Machine-learning estimates, not calculations

estimated r²SCAN+rVV10 run on Pd4Se(001) on Ru5Si3(010) finished: work of separation W_sep = 4.05 J m-2
estimated r²SCAN+rVV10 run on hexagonal NbN(10-11) on CaAg(001) finished: work of separation W_sep = 2.23 J m-2
estimated r²SCAN+rVV10 run on P6/mmm BaAg5(11-21) on F-43m ZnS(110) (remark: this method failed a lab check: work of separation) finished: work of separation W_sep = 0.9 J m-2
estimated r²SCAN+rVV10 run on Ti5Te4(110) on YGe(010) finished: work of separation W_sep = 1.08 J m-2
estimated r²SCAN+rVV10 run on I4/mcm Ta5Si3(101) on Pm-3m ScPd3(111) finished: work of separation W_sep = 3.8 J m-2
estimated r²SCAN+rVV10 run on LiC(112) on LaCuOSe(100) finished: work of separation W_sep = 0.75 J m-2
estimated r²SCAN+rVV10 run on tungsten carbide-type TaN(10−10)–Zr(0001) interface (remark: this method has passed no lab check, and failed one on pairs that react) finished: work of separation W_sep = 4.1 J m-2
estimated r²SCAN+rVV10 run on R-3m KErS2(10-14) on R-3m RbSmS2(10-14) finished: work of separation W_sep = 1.04 J m-2
estimated r²SCAN+rVV10 run on Mo3B2(110) on MgCl2(0001) (remark: this method failed a lab check: work of separation) finished: work of separation W_sep = 0.36 J m-2
estimated r²SCAN+rVV10 run on Cmce LaOS(201) on R-3m KHoS2(10-14) finished: work of separation W_sep = 0.76 J m-2
estimated r²SCAN+rVV10 run on YGe(001) on K3OI(100) (remark: this method failed a lab check: work of separation) finished: work of separation W_sep = 1.7 J m-2
estimated r²SCAN+rVV10 run on Ta3AlC2(0001) on K2Se(110) (remark: this method failed a lab check: work of separation) finished: work of separation W_sep = 1.19 J m-2
estimated r²SCAN+rVV10 run on SrTiO3(100) on TiPtSn(100) finished: work of separation W_sep = 1.27 J m-2
estimated r²SCAN+rVV10 run on I41md TaAs(103) on Immm K2PtS2(011) (remark: this method failed a lab check: work of separation) finished: work of separation W_sep = 0.43 J m-2
estimated r²SCAN+rVV10 run on NbIr(101) on Co2FeGa(100) finished: work of separation W_sep = 4.48 J m-2
estimated r²SCAN+rVV10 run on InTaO4(010)–W(110) interface (remark: this method failed a lab check: a work of adhesion's change between two substrates) finished: work of separation W_sep = 2.28 J m-2
estimated r²SCAN+rVV10 run on I4/mcm Fe2B(211) on Pm-3m LaPb3(110) finished: work of separation W_sep = 1.98 J m-2
estimated r²SCAN+rVV10 run on TmAu(111) on AlTi4N3(0001) finished: work of separation W_sep = 3.19 J m-2
estimated r²SCAN+rVV10 run on K3Sb(10-10) on Na2S(111) finished: work of separation W_sep = 0.23 J m-2
estimated r²SCAN+rVV10 run on XeF3(10-1) on BiI3(01-12) finished: work of separation W_sep = 0.25 J m-2
estimated r²SCAN+rVV10 run on CuAu(101) on Pt(110) finished: work of separation W_sep = 3.32 J m-2
estimated r²SCAN+rVV10 run on Rh2P(110) on La2BiO2(101) finished: work of separation W_sep = 1.82 J m-2
estimated r²SCAN+rVV10 run on Cr3C(011) on ZrGe2(010) finished: work of separation W_sep = 3.9 J m-2
estimated r²SCAN+rVV10 run on WTe2(001) on V(110) finished: work of separation W_sep = 1.81 J m-2
estimated r²SCAN+rVV10 run on Rh(100) on CuAlSe2(110) (remark: this method failed a lab check: work of separation) finished: work of separation W_sep = 2.48 J m-2
estimated r²SCAN+rVV10 run on Pm-3n V3Sn(110) on Fm-3m Ag(100) finished: work of separation W_sep = 2.78 J m-2
estimated r²SCAN+rVV10 run on TaGe2(0001) on BaAgP(0001) (remark: this method failed a lab check: work of separation) finished: work of separation W_sep = 0.93 J m-2
estimated r²SCAN+rVV10 run on Nb5Te4(100) on NdCd(110) finished: work of separation W_sep = 1.09 J m-2
estimated r²SCAN+rVV10 run on P6322 Ni3N(10-11) on P63/mmc Ti3Al(10-10) finished: work of separation W_sep = 5.17 J m-2
estimated r²SCAN+rVV10 run on SrO(100) on rhombohedral LaAlO3(10-14) finished: work of separation W_sep = 0.92 J m-2
estimated r²SCAN+rVV10 run on P42/mnm GeO2(101) on P63/mmc Na3As(0001) finished: work of separation W_sep = 1.07 J m-2
estimated r²SCAN+rVV10 run on P4/mbm YB4(100) on R-3m BaSiF6(10-10) (remark: this method failed a lab check: work of separation) finished: work of separation W_sep = 0.63 J m-2